# Surrogate-model predictions for known or invented materials (not calculations)

Calculations on Pt at infinite dilution in silicon (space group Im-3m, #229) with ML-r2SCAN yield a heat of solution ΔH_sol from the pure element of -0.97 eV.
With ML-r2SCANh, we obtain for Li5As5WO18 (space group P3) a static dielectric constant of 8.7.